Machine-learning estimates, not calculations

surrogate HSE06 predicts that vacancy-mediated Sn diffusion on the Ge sublattice in Ge (+2 charge state) has a migration barrier of 1.39 eV. ML-estimated r2SCAN gives vacancy-mediated Ba diffusion on the Zr sublattice in ZrO₂ (P2₁/c) (monoclinic, -6 charge state) a migration barrier of 2.96 eV. ML-estimated HSE06 predicts that interstitial Ti (Tiᵢ) diffusion in In₂O₃ (Ia-3) (bixbyite, +3 charge state) has a migration barrier of 1.43 eV. ML-predicted HSE06 predicts that a F-for-C substitution complexed with a Ba-for-C substitution in 4H-SiC (remark: shallow levels aren't counted) has an ε(+3/+2) − Ev of 0.68 eV. estimated HSE06 gives substitutional Si complexed with substitutional N in cubic diamond (C) a complex binding energy (energy cost of separating the pair) for neutral pair from neutral constituents of 1 eV. ML-estimated HSE06 predicts that a Se-for-O substitution complexed with a Sb-for-Mg substitution in MgO has a complex binding energy (energy cost of separating the pair) for EF at the VBM of -1.57 eV. ML-r2SCAN predicts that interstitial Co (Coᵢ) diffusion in Al₂O₃ (C2/m) (θ-phase, +1 charge state) has a migration barrier of 0.3 eV. surrogate HSE06 predicts that Li at an interstitial site complexed with K at an interstitial site in ferroelectric orthorhombic HfO₂ (remark: shallow levels aren't counted) has an ε(+2/0) − Ev of 5.22 eV. estimated HSE06 predicts that B on Si's site next to Ga on Si's site in diamond cubic Si (Fd-3m) has a complex binding energy (energy cost of separating the pair) for (B_Si–Ga_Si)⁻² formed from B_Si⁻¹ + Ga_Si⁻¹ of -0.45 eV. ML-predicted r2SCAN predicts that interstitial Re (Reᵢ) diffusion in SnO (P4/nmm) (tetragonal, +2 charge state) has a migration barrier of 1.19 eV. estimated r2SCAN gives interstitial Se (Seᵢ) diffusion in HfSiO₄ (I4₁/amd) (zircon-type, neutral) a migration barrier of 0.32 eV. estimated HSE06 predicts that Cu at an interstitial site complexed with a Hf-for-Ga substitution in monoclinic Ga₂O₃ has a complex binding energy (energy cost of separating the pair) for neutral pair from neutral constituents of 0.9 eV. ML-predicted HSE06 gives a Ga-site vacancy complexed with a Cu-for-In substitution in CuAu-I ordered InGaAs₂ (P-4m2) (chemically ordered alloy) (remark: shallow levels aren't counted) an ε(-1/-2) − Ev of 0.42 eV. ML-HSE06 gives Ga on La's site next to Na on La's site in hexagonal La2O3 (P-3m1) (remark: shallow levels aren't counted) an ε(-2/-4) − Ev of 4.56 eV. ML-predicted HSE06 predicts that a Ti-for-W substitution complexed with a Re-for-W substitution in tungstenite (WS₂) (P6₃/mmc) has a complex binding energy (energy cost of separating the pair) for EF at midgap of 0.98 eV. ML-predicted HSE06 predicts that a Sr-for-Zn substitution complexed with a Nb-for-Zn substitution in ZnO has a complex binding energy (energy cost of separating the pair) for (Nb_Zn–Sr_Zn)⁺¹ formed from Nb_Zn⁺¹ + Sr_Zn⁰ of 0.06 eV. ML-r2SCAN predicts that vacancy-mediated W diffusion on the Zn sublattice in ZnS (F-43m) (zinc-blende, +2 charge state) has a migration barrier of 2.05 eV. estimated HSE06 gives a P-for-Si substitution complexed with a Hf-for-Si substitution in beta-Si₃N₄ a complex binding energy (energy cost of separating the pair) for EF at the VBM of 0.27 eV. estimated HSE06 predicts that a Ga-site vacancy complexed with a B-for-Ga substitution in GaP has a complex binding energy (energy cost of separating the pair) for EF at midgap of 0.15 eV. ML-predicted r2SCAN gives interstitial Pd (Pdᵢ) diffusion in ZrSiO₄ (I4₁/amd) (zircon-type, +2 charge state) a migration barrier of 0.82 eV. ML-estimated HSE06 predicts that F at an interstitial site complexed with a Li-for-Si substitution in alpha-quartz SiO₂ (remark: shallow levels aren't counted) has an ε(+2/+1) − Ev of 0.5 eV. surrogate HSE06 predicts that H at an interstitial site complexed with a Zn-for-Ge substitution in zinc-blende SiGe (F-43m) (chemically ordered alloy) has a complex binding energy (energy cost of separating the pair) for EF at the CBM of 0 eV. ML-estimated HSE06 predicts that a Ta-for-Mo substitution complexed with a Li-for-Mo substitution in 2H-MoS₂ has a complex binding energy (energy cost of separating the pair) for (Li_Mo–Ta_Mo)⁻¹ formed from Li_Mo⁰ + Ta_Mo⁻¹ of 0.25 eV. surrogate r2SCAN gives In migration by the vacancy mechanism in TaN (P-6m2) (WC-type, on N's site, paired with a vacancy of N) a migration barrier of 5.22 eV. ML-estimated HSE06 gives an In-site vacancy complexed with a Sc-for-In substitution in InP a complex binding energy (energy cost of separating the pair) for (Sc_In–V_In)⁻² formed from Sc_In⁰ + V_In⁻² of 0.07 eV. surrogate HSE06 gives a Si-for-In substitution complexed with a P-for-In substitution in InGaZnO₄ (P2/m) (chemically ordered alloy) a complex binding energy (energy cost of separating the pair) for (P_In–Si_In)⁺¹ formed from P_In⁰ + Si_In⁺¹ of 0.5 eV. ML-predicted HSE06 gives a N-for-O substitution complexed with a Hf-for-Ti substitution in anatase TiO₂ a complex binding energy (energy cost of separating the pair) for Fermi level at the host's own trapped hole's level of -0.17 eV. ML-HSE06 gives H at an interstitial site complexed with an O-site vacancy in sinoite (Si₂N₂O) a complex binding energy (energy cost of separating the pair) for EF at midgap of 1.33 eV. estimated HSE06 predicts that a Ca-for-Ga substitution complexed with a C-for-Ga substitution in GaN (remark: shallow levels aren't counted) has an ε(+1/0) − Ev of 0.83 eV. ML-HSE06 predicts that Sb on Zr's site next to interstitial Li in HfZrO4 (Pc) (an ordered alloy) has a complex binding energy (energy cost of separating the pair) for (Sb_Zr–Liᵢ)⁰ formed from Sb_Zr⁻¹ + Liᵢ⁺¹ of 0.41 eV. ML-estimated HSE06 gives Cr at an interstitial site complexed with a Ge-for-Sn substitution in tetragonal rutile SnO₂ (remark: shallow levels aren't counted) an ε(+1/0) − Ev of 2.73 eV. estimated HSE06 predicts that As on N's site next to Mg on Al's site in wurtzite AlN (P63mc) (remark: shallow levels aren't counted) has an ε(+4/+3) − Ev of 0.45 eV.